These calculated values have been blurred a little, so none is exact

Formula  System  Method  E_B (neutral) [eV]
bulk hexagonal BN  silicon on the boron site beside boron in place of one nitrogen atom  approximate HSE06  2.04